The (100) surface plane of ZnGaBSbAsO8 (P21/c, monoclinic) was studied in ML-r²SCAN, where its VBM depth below vacuum equals 6.73 eV.

MoSeO4·H2O (C2/c, monoclinic) (calculated at 300 K) was studied in ML-r2SCAN+U, where its lattice thermal conductivity κ_l in the absence of isotopic disorder equals 1.87 W/mK.

Within ML-r²SCAN, the (100) surface plane of LuTi3Be4Si4 (Fmm2, orthorhombic) is found to have a surface formation energy of 2.08 J/m2.

The (001) surface of NiCuSb2 (Pmma) was studied in ML-r2SCAN+rVV10, where its work function Φ equals 4.60 eV.

amorphous Bi18Sb4Te64Se14 was studied in ML-r2SCAN with HSE06's shift (remark: a learned potential made the glass; this method failed a lab check), where its predicted Tauc band gap equals 0.69 eV.

Within an ML model of a learned potential, amorphous Al46Si37Ni17 oxynitride with 21% N is found to have a density ρ of 2.92 g cm⁻³.

ZnWO3F2 (C2/m) was studied in ML-r2SCANh, where its clamped-ion dielectric permittivity ε(∞) equals 3.26.

Within ML-r²SCAN, NaCaZrPO6 (F-43m, cubic) is found to have an ε_∞ (r2SCAN) of 3.85.

Within ML-r²SCAN, a-B57Fe13Lu18Nb12 (remark: a learned potential made the glass) is found to have a density ρ of 8.22 g cm⁻³.

Au(111) on Y2SiO5(001) (X2 oxyorthosilicate structure) was studied in ML-r2SCAN+rVV10 with HSE06 band edges, where its n-type SBH equals 4.23 eV.

Si (001) covered by YCu2, with Pt segregation was studied in ML-r2SCAN with HSE06 band edges (remark: this method failed a lab check), where its n-type SBH equals 0.29 eV.

Within ML-r2SCAN+rVV10 with HSE06 band edges, Ni at the Te position in BaLaAgTe2S (Cmcm, orthorhombic) (under the most favorable growth conditions for the defect) (remark: further charges may be stable) is found to have a midgap formation energy of 2.65 eV.

Within ML-r²SCAN, ordered Ni3In3.5Ga3.5 (R3m, rhombohedral) is found to have an E_form of -0.22 eV/atom.

Within ML-r²SCAN, SiO2/HfO2 (amorphous, oxide dipole layer with Pm/W = 75/25) (remark: a learned potential made the glass; this method failed a lab check; the HfO2 is largely crystalline) is found to have a threshold voltage shift of -0.403 V.

a-La0.9Al0.1O1.5 on Ge7Sn was studied in ML-r2SCAN with hybrid band edges (remark: a learned potential made the glass; this method failed a lab check), where its conduction band offset (barrier for electrons) equals 3.24 eV.

a-SiLaOxNy (Si:La = 85:15, O:N = 81:19) was studied in an ML model of a learned potential, where its density ρ equals 3.09 g cm⁻³.

Within ML-HSE06, the (20-25) surface plane of calcium fluoride (R32, rhombohedral) (from the bulk band edges) is found to have a VBM depth below vacuum of 9.49 eV.

Zr4PdGa (P4/mcc) was studied in ML-r²SCAN, where its plasma energy equals 2.66 eV.

the NbP (001) (I41md)/HfO2 (110) (Fm-3m) interface was studied in ML-r2SCAN+rVV10 with HSE06 band edges (remark: this method failed a lab check), where its n-type SBH equals 1.38 eV.

B2WN4 (P2, monoclinic) was studied in ML-r2SCAN+rVV10, where its predicted electronic band gap equals 1.08 eV.

Within ML-r2SCAN with HSE06 band edges, ZnO (000-1) covered by VNi2Ga (remark: this method failed a lab check) is found to have an n-type SBH of 0.02 eV.

Within ML-r²SCAN, ScPt2Ga2 (P4/nmm, tetragonal) is found to have a compression modulus of 146 GPa.

the Li2CN2 (100) (I4/mmm)/BaSrTi2O6 (110) (I4mm) [perovskite (100)] heterojunction was studied in ML-r2SCAN+rVV10 with HSE06 band edges, where its valence band offset (Li2CN2 relative to BaSrTi2O6) equals 1.13 eV.

4H-SiC (000-1) covered by PtBi was studied in ML-r2SCAN with HSE06 band edges (remark: this method failed a lab check), where its n-type SBH equals 1.25 eV.